Estimated by a model fitted to DFT

| Formula | Symmetry | Case | Theory | Remark | Transition level above valence band (0/-1) [eV] |
|---|---|---|---|---|---|
| HfO2 | Pca21 | substitutional Sn on the Hf site with one Ti atom in place of a host Hf atom as its nearest neighbour | surrogate HSE06 | shallow levels aren't counted | 3.75 |